## La1 Sn2 Zr2 (I4/mmm, no. 139)
ML-r²SCAN results
ΔHf: -0.6 eV atom⁻¹

## a-Al–Ge–Se–S (23 at.% Al, 9 at.% Ge, 44 at.% Se and 24 at.% S)
ML-r2SCAN+rVV10 results
remark: a learned potential made the glass
ΔE_form: -0.6 eV atom⁻¹

## interface of La0.5Bi0.5Al0.75In0.25O3 with K0.5Ag0.5SbO3 grown on GdScO3(001)
an ML model of a dielectric-dependent hybrid with spin–orbit coupling results
remark: this method failed a lab check
VBO (La0.5Bi0.5Al0.75In0.25O3 − K0.5Ag0.5SbO3): -0.1 eV

## Ba1 Mg1 N8 S5 (P-1, no. 2), temp. 300 K
ML-r²SCAN results
κ_lat without phonon-isotope scattering: 1.8 W/(m·K)

## Ag1 B1 P4 Si2(001) slab (I-42m, no. 121)
ML-r2SCAN+rVV10 results
ionization energy: 5.0 eV

## Cu2 Pt13 Rh3(0001) slab (P-31m, no. 162)
ML-RPBE results
*CO adsorption energy ΔE from RPBE: -1.3 eV

## NiZn on an AlN(0001) substrate
ML-r²SCAN results
interfacial energy: 1.9 J/m²

## F1 Mn1 Mo1 S5 V1 (Pbca, no. 61), lanthanum on the manganese site, at the chemical potential limit most favorable to the defect
ML-r2SCAN with HSE06 band edges results
remark: further charges may be stable
defect formation energy at mid-gap: 2.2 eV